Learned estimates of DFT results for real and hypothetical materials (not calculations):

| Compound | Space group | Case | Theory | Remark | Result |
|---|---|---|---|---|---|
| non-crystalline Te–Ba–B–O (22.9 at.% Te, 14.1 at.% Ba, 1.1 at.% B and 61.8 at.% O) | - | - | ML-r2SCAN+rVV10 | a learned potential made the glass | Young's modulus 32.6 GPa |
| NaLi2Bi | Fm-3m | Ho on Na's site | ML-DD-RSH-CAM | further charges may be stable; 4f levels left out | charge-state transition level (0/-) referenced to the VBM 1.12 eV |
| (20-1) C<sub>12</sub>H<sub>12</sub>BrP surface | C2/m | from the bulk band edges | ML-HSE06 hybrid DFT | - | ionisation energy 6.03 eV |
| non-crystalline Sn–P–O (22.6 at.% Sn, 9.2 at.% P and 68.2 at.% O) | - | - | ML-r2SCAN+rVV10 | a learned potential made the glass | formation energy -1.91 eV per atom |
| osmium(0001)/ruthenium dioxide (110) stack | - | - | ML-r2SCAN+rVV10 | this method failed a lab check | work of separation W<sub>sep</sub> 2.51 J m⁻² |
| Sr3MoN4 | Pmn21 | S on N's site | ML-HSE06 hybrid DFT | further charges may be stable | charge-state transition level (+/0) referenced to the VBM 2.32 eV |
| non-crystalline SiTeSe (atomic ratio Si:Te:Se = 16:18:66) | - | - | ML-r2SCAN+D3 | a learned potential made the glass | predicted bandgap energy with band tails omitted 1.50 eV |
| (001) ordered TiIn<sub>0.75</sub>Al<sub>0.25</sub> surface | P4/mmm | - | ML-r2SCAN meta-GGA | - | specific surface energy 1.55 J m⁻² |
| amorphous Zr57Y27Si16 oxynitride with 13% N | - | - | ML-r2SCAN meta-GGA | a learned potential made the glass | static k value 20.1 |
| face-centered cubic platinum | - | Fe in dilute solid solution | ML-r2SCAN meta-GGA | - | enthalpy of solution from the pure element -1.36 eV |
| sulfur dichloride (SCl<sub>2</sub>) | P6<sub>4</sub> | - | ML-r2SCAN+rVV10, quasi-harmonic to first order | - | mean linear thermal expansion coefficient at 300 K from r2SCAN 30.8 ×10⁻⁶ K⁻¹ |
| MgCd<sub>2</sub>Cu<sub>6</sub>Ge<sub>3</sub>Te<sub>4</sub>Se<sub>8</sub> | Pmn2<sub>1</sub> | - | ML-r2SCAN+rVV10 | - | bulk modulus K 60 GPa |